Predictions of a model fitted to DFT for possibly hypothetical materials (not first-principles results):

Q: What does ML-DFT-HSE06 give for a Zr-site vacancy (VZr) in Zr₃HfO₈ in I4̄2m, No. 121 (remark: further charges may be stable)?
A: The (0/1−) charge transition level above the VBM is 1.84 eV.

Task: estimate the ML-r2SCAN with HSE06 band edges result for a Nb dopant on a Hf site (NbHf) in Hf₃GeO₈ in P4̄3m, No. 215 (remark: further charges may be stable).
Answer: (0/1−) charge transition level above the VBM 4.83 eV

Task: estimate the ML-r2SCAN with HSE06 band edges result for a N-site vacancy (VN) in gallium mononitride (GaN) in P4₂/mnm, No. 136 (remark: further charges may be stable).
Answer: (0/1−) charge transition level above the VBM 3.11 eV

Q: What does ML-DD-RSH-CAM give for a Ra-site vacancy (VRa) in Ra₃Cr₂S₆ in R3̄c, No. 167 (remark: further charges may be stable)?
A: The (0/1−) charge transition level above the VBM is 0.49 eV.